compound & space group & theory & result \\
\hline
Bi₄Te₃Mo₄S & No. 64 & ML-r²SCAN+rVV10 & bulk modulus B 44.8 GPa \\
Ru₄Zr₃Sc & No. 47 & ML-r2SCAN & ΔE_f -0.74 eV/atom \\